I-42m Zr3GeO8(101) on I-42d CuAlSe2(101), fit 3; ML-r2SCAN+rVV10 with HSE06 band edges; hole barrier from Zr3GeO8 into CuAlSe2: -3.19 eV
Si3N4(10-10) (P31c)/CdS(110) (F-43m) heterostructure; ML-r2SCAN+rVV10 with HSE06 band edges; hole barrier from Si3N4 into CdS: -0.44 eV
BaTiO3(010) (Amm2)/LiCl(100) (Fm-3m) heterostructure, coincidence cell 2; ML-r2SCAN+rVV10 with HSE06 band edges; hole barrier from BaTiO3 into LiCl: 0.18 eV
Rb2Se(111) (Fm-3m)/Cr2O3(10-11) (R-3c) heterostructure, coincidence cell 2; ML-r2SCAN+rVV10 with HSE06 band edges; hole barrier from Rb2Se into Cr2O3: 1.15 eV
KI(100) (Fm-3m)/Sc2O2S(0001) (P6_3/mmc) heterostructure; ML-r2SCAN+rVV10 with HSE06 band edges; hole barrier from KI into Sc2O2S: -0.31 eV
P63mc AlN(10-10) on Fm-3m Cs2PbCl6(110); ML-r2SCAN+rVV10 with HSE06 band edges; hole barrier from AlN into Cs2PbCl6: 0.84 eV
BeO(10-10) (P6_3mc)/Bi2O2Se(103) (I4/mmm) heterostructure; ML-r2SCAN+rVV10 with HSE06 band edges; hole barrier from BeO into Bi2O2Se: -2.58 eV
Sr2NBr(0001) (R-3m)/BeSiN2(100) (Pna2_1) heterostructure; ML-r2SCAN+rVV10 with HSE06 band edges; hole barrier from Sr2NBr into BeSiN2: 1.38 eV